compound  symmetry  theory  11 component of the elastic stiffness tensor in Voigt notation [GPa]
La6GeGa2Te3  C2/m  ML-r2SCAN+rVV10  96